Surrogate-model predictions

{"formula": "3C-SiC", "case": "In–vacancy pair moving on the Si sublattice, 2- charge state", "xc": "ML-estimated r2SCAN", "migration barrier [eV]": 3.94}
{"formula": "orthorhombic Si2N2O", "case": "diffusion of interstitial Fe, 1+ charge state", "xc": "surrogate HSE06", "migration barrier [eV]": 0.37}